Estimates, from a fitted model

# ML-estimated band gap [eV]; ML-estimated linear thermal expansion coefficient [10⁻⁶/K]; ML-estimated Debye temperature [kelvins]; ML-estimated melting point T_m [kelvins]
La0.95Y0.05P5 | 0.70, 10.6, 318, 1230
Ho2BSNO4 | 3.70, 9.6, 375, 1595
Gd2CrAlO6 (gadolinium chromium aluminum oxide) | 3.92, 8.6, 539, 2486
tetragonal SrSbO2N (I4/mcm, no. 140) | 2.51, 14.9, 320, 1228
Ag3SBr0.3Cl0.7 | 1.23, 21.8, 145, 883
Cd0.9In2Mn0.1Se4 (cadmium indium manganese selenide) | 1.62, 8.2, 183, 1226
K2NaTaCoF10 | 4.11, 21.1, 306, 941
N0.9Br0.1H6PO4 | 6.59, 28.3, 391, 535
Ba4Hf3Se10 (barium hafnium selenide) | 1.05, 12.5, 218, 1764
La1.75Nd0.25Ga0.33SbS5 | 1.81, 13.1, 262, 1407
ZnY2Te4 (zinc yttrium telluride) | 0.97, 11.4, 194, 1502
Cu2Ru2Cl2O5 | 1.06, 11.4, 269, 997
GdYTa2O8 (gadolinium yttrium tantalum oxide) | 5.11, 8.9, 428, 2208
In2Se2.47S0.53 | 1.67, 11.5, 183, 1166
CeOSb0.2In0.8Se2 | 1.14, 13.7, 226, 1436
Zn0.61Mg0.39Ga2O4 (zinc magnesium gallium oxide) | 4.66, 7.4, 559, 1960
SmBSe3 | 1.93, 13.3, 233, 1270
Hf0.8019Zr0.0081Se2 | 0.97, 11.7, 198, 1627
GaNO2 | 3.10, 14.0, 410, 1000
Tm0.95La0.05H3 (thulium lanthanum hydride) | 2.37, 14.1, 414, 1331
cobalt sesquiselenide | 0.32, 13.4, 322, 1162
tetragonal K2La1.3Sc0.7Ti3O10 (I4/mmm, no. 139) | 3.41, 11.9, 511, 1802
RbZnSbO4 | 3.69, 14.3, 286, 1366
Lu4SiSe8 | 1.96, 10.8, 215, 1645
Ba2Pd0.97Fe0.03O3 (barium palladium iron oxide) | 1.18, 11.6, 318, 1862
rubidium monophosphide | 1.31, 30.6, 187, 897
Gd0.98Eu0.01Tb0.01Al0.98In0.02O3 | 6.99, 8.3, 590, 2232
Cs9Bi13S24 (cesium bismuth sulfide) | 1.31, 22.1, 164, 1052
BrH7Hf4IO2P | 2.56, 15.8, 271, 1243
Na2.8Y0.91Nb0.09Cl6 | 4.81, 30.6, 236, 830
Zn0.91Cu0.09O (zinc copper oxide) | 2.95, 5.4, 413, 1873
Cs2ZrPt3S6 (cesium zirconium platinum sulfide) | 1.52, 19.2, 163, 1318